- Nb3Al20B6 in Fd-3m: ML-r2SCAN bulk modulus 132 GPa
- Ibam SiSe2(010) on Ia-3 In2O3(110): ML-r2SCAN+rVV10 with HSE06 band edges valence offset (film less substrate) 0.17 eV
- barium magnesium rhenium oxide in P1̄, no. 2: ML-PBEsol+U (remark: without LO-TO splitting) top optical phonon 796 cm-1
- Al₂SiO₅ in C2/m, no. 12: ML-r2SCAN+rVV10 shear modulus 95 GPa
- amorphous Ga₃₂Ge₄₇Te₂₁: ML-r2SCAN with HSE06's shift (remark: a learned potential made the glass; this method failed a lab check) estimated Tauc gap 0.63 eV
- Sc₄MgV₄ON₂ in P3m1, no. 156: ML-r2SCAN energy of formation -1.16 eV/atom
- MgIrO₄ in I4₁md, no. 109, neutral oxygen vacancy (V_O), O-rich: ML-r2SCAN defect formation energy 1.96 eV
- CdZnSi2P4 in I-4, Zr on Cd's site: an ML model of the study of a defect (r2SCAN, against HSE06's band edges) (remark: further charges may be stable) defect's formation energy in mid-gap, under the growth that favours it 2.11 eV